Machine-learning estimates for known or invented materials (not first-principles results)

* rubidium strontium zinc arsenide RbSrZn2As2 (P6_3/mmc): ML-r²SCAN density 4.74 g/cm³
* Ca2Ga3SiGe3Ir4Au4 (R3m): ML-r²SCAN resistivity times mean free path 20.6 ×10⁻¹⁶ Ω m²
* YMn6Cr9Ga7Ir3 (I4/mcm): ML-r²SCAN elastic constant (C44) 80.8 GPa
* KPdBiO4 (I4mm): ML-r²SCAN electron mass (along c) 3.3 m_e